Machine-learning estimates, not calculations

{"formula": "beta-Si3N4", "sg": "P63/m", "case": "As on N's site next to interstitial Si", "xc": "ML-hybrid DFT (HSE06)", "binding energy (positive if they attract) (As_N(0) + Si_i(-1) → As_N–Si_i(-1)) [eV]": 1.2}
{"formula": "alpha-SnO", "sg": "#129", "case": "tin-site hafnium paired with oxygen-site fluorine", "xc": "ML-predicted hybrid DFT (HSE06)", "binding energy (positive if they attract) (F_O(+1) + Hf_Sn(0) → F_O–Hf_Sn(+1)) [eV]": 0}
{"formula": "anatase TiO2", "sg": "I41/amd", "case": "Cl on O's site next to interstitial N", "xc": "ML-estimated hybrid DFT (HSE06)", "binding energy (positive if they attract) (Cl_O(+1) + N_i(+5) → Cl_O–N_i(+6)) [eV]": -0.48}
{"formula": "tungstenite (WS2)", "sg": "#194", "case": "tungsten-site niobium paired with tungsten-site lanthanum", "xc": "ML-hybrid DFT (HSE06)", "binding energy (positive if they attract) (Fermi level at the valence band's top) [eV]": 0.67}
{"formula": "wurtzite GaN", "sg": "P63mc", "case": "Ca on Ga's site next to interstitial K", "xc": "ML-estimated hybrid DFT (HSE06)", "binding energy (positive if they attract) (Fermi level at mid-gap) [eV]": 0.64}
{"formula": "HfZrO4", "sg": "#7", "case": "oxygen monovacancy paired with hafnium-site tungsten, long-range-ordered alloy", "xc": "estimated hybrid DFT (HSE06)", "binding energy (positive if they attract) (Fermi level at mid-gap) [eV]": -0.09}
{"formula": "cubic Y2O3", "sg": "Ia-3", "case": "Mo on Y's site next to interstitial Ni", "xc": "ML-predicted hybrid DFT (HSE06)", "binding energy (positive if they attract) (Mo_Y(+2) + Ni_i(+1) → Mo_Y–Ni_i(+3)) [eV]": -0.06}
{"formula": "zinc-blende ZnS", "case": "zinc-site lithium paired with zinc-site carbon", "xc": "ML-predicted hybrid DFT (HSE06)", "binding energy (positive if they attract) (C_Zn(-2) + Li_Zn(-1) → C_Zn–Li_Zn(-3)) [eV]": -0.57}
{"formula": "monoclinic ZrO2", "case": "nickel interstitial defect paired with zirconium-site aluminum", "xc": "estimated hybrid DFT (HSE06)", "binding energy (positive if they attract) (Al_Zr(-1) + Ni_i(+2) → Al_Zr–Ni_i(+1)) [eV]": 1.35}
{"formula": "BN", "sg": "#216", "case": "boron-site yttrium paired with boron-site silicon", "xc": "estimated hybrid DFT (HSE06)", "binding energy (positive if they attract) (between neutral defects) [eV]": 0.43}
{"formula": "zinc-blende SiGe", "sg": "#216", "case": "silicon-site nitrogen paired with silicon-site arsenic, long-range-ordered alloy", "xc": "surrogate hybrid DFT (HSE06)", "binding energy (positive if they attract) (Fermi level at mid-gap) [eV]": 0.35}
{"formula": "2H-MoS2", "case": "lithium interstitial defect paired with molybdenum-site niobium", "xc": "estimated hybrid DFT (HSE06)", "binding energy (positive if they attract) (Nb_Mo(-1) + Li_i(+1) → Nb_Mo–Li_i(0)) [eV]": 0.37}